Neural-network predictions for real and hypothetical materials (not first-principles results)

TbAuSn in P63mc
functional: ML-r2SCAN meta-GGA
B_0: 89 GPa

Ge2VO3(AsO4) in Cm
functional: ML-r2SCAN+U
remark: without LO-TO splitting
highest phonon wavenumber at q = 0 (without LO–TO splitting): 948 cm-1

Ni5Pt3 in P3m1, (0001) surface
functional: ML-DFT (PBEsol)
surface energy γ: 1.4 J/m2

Hf3CrNi3P5O24 in Pm
functional: ML-r2SCAN+U
effective mass of electrons: 17 m_e

amorphous Si–Sr–O–N (30.7 at.% Si, 5.4 at.% Sr, 58.2 at.% O and 5.8 at.% N)
functional: ML-r2SCAN meta-GGA
remark: a learned potential made the glass
estimated E_g including tail states: 3.8 eV

amorphous InTeS (atomic ratio In:Te:S = 28:49:23)
functional: ML-r2SCAN meta-GGA
remark: a learned potential made the glass
ε(0): 24

Mg4CdS5 in I-4m2, Tb_Cd center, in the growth that favours it most
functional: ML-r2SCAN with HSE06 band edges
remark: further charges may be stable
defect formation energy at mid-gap: 0.6 eV

As2TeSe5 in P-3m1
functional: ML-r2SCAN+rVV10
ΔH_f: 0.0 eV per atom